Predictions of a model fitted to DFT for possibly hypothetical materials

Task: estimate the ML-DFT (r2SCAN) result for HfTa4Mn5 in P4/mmm.
Answer: interband ε2 (0.5 eV) 15.4

Task: estimate the ML-DFT (r2SCAN) result for Pr2Pd4Zn5 in Fmmm.
Answer: interband ε2 (0.5 eV) 92

Q: What does ML-DFT (r2SCAN) give for TiGa4 in I4/mmm?
A: The interband ε2 (0.5 eV) is 45.5.

Task: estimate the ML-DFT (r2SCAN) result for AuPdPt in Pm.
Answer: interband ε2 (0.5 eV) 106

Q: What does ML-DFT (r2SCAN) give for Mg3Ba4Ge in P1?
A: The interband ε2 (0.5 eV) is 43.5.

Task: estimate the ML-r²SCAN+U result for CaGdAc2O5 in P4/mmm.
Answer: interband ε2 (0.5 eV) 2.77

Q: What does ML-DFT (r2SCAN) give for La2CI in Imm2?
A: The interband ε2 (0.5 eV) is 5.9.

Q: What does ML-DFT (r2SCAN) give for Sc3Ag4Zn2 in Cccm?
A: The interband ε2 (0.5 eV) is 91.

Task: estimate the ML-DFT (r2SCAN) result for Mg2Sc3Ta2Mn3Fe2 in P-1.
Answer: interband ε2 (0.5 eV) 63

Q: What does ML-DFT (r2SCAN) give for Pd6Cu5Sn in Immm?
A: The interband ε2 (0.5 eV) is 35.2.

Task: estimate the ML-DFT (r2SCAN) result for Ru2In3 in I4/mmm.
Answer: interband ε2 (0.5 eV) 13.7

Task: estimate the ML-DFT (r2SCAN) result for Ca7AlZn3Ga2Ag3 in Cm.
Answer: interband ε2 (0.5 eV) 79

Task: estimate the ML-r²SCAN+rVV10 result for Ag2CuSnSe3S in Cm.
Answer: interband ε2 (0.5 eV) 14.4

Q: What does ML-DFT (r2SCAN) give for Ru2Co2Ni in P4/mbm?
A: The interband ε2 (0.5 eV) is 137.

Q: What does ML-DFT (r2SCAN) give for Y2Nb4Ni12Ge7B in P31m?
A: The interband ε2 (0.5 eV) is 49.

Task: estimate the ML-DFT (r2SCAN) result for Hf2MnAg in P4/mmm.
Answer: interband ε2 (0.5 eV) 41.8

Q: What does ML-DFT (r2SCAN) give for SrIr4As6 in I-42m?
A: The interband ε2 (0.5 eV) is 15.1.

Q: What does ML-DFT (r2SCAN) give for Sc10Zn2Si2Sn3Ge3 in P4mm?
A: The interband ε2 (0.5 eV) is 48.

Task: estimate the ML-DFT (r2SCAN) result for ScLa in Pm-3m.
Answer: interband ε2 (0.5 eV) 49

Task: estimate the ML-DFT (r2SCAN) result for Hf2AgIn in P4mm.
Answer: interband ε2 (0.5 eV) 37.3

Task: estimate the ML-DFT (r2SCAN) result for Co5TiSb2 in P-4m2.
Answer: interband ε2 (0.5 eV) 26.3

Q: What does ML-DFT (r2SCAN) give for La8Ag2Au in C2/m?
A: The interband ε2 (0.5 eV) is 92.

Q: What does ML-DFT (r2SCAN) give for Ga6Sc in P4/mmm?
A: The interband ε2 (0.5 eV) is 93.

Q: What does ML-DFT (r2SCAN) give for Zr2MnZn in P4/mmm?
A: The interband ε2 (0.5 eV) is 49.